Within ML-HSE06 hybrid DFT, Ba16ZnCd7S16F16 (Pmc21) is found to have a predicted band gap of 3.1 eV.
Within ML-r2SCAN meta-GGA, Au6Pt3Ni2Cu3 (P4/mmm, No. 123) is found to have a shear modulus of 42 GPa.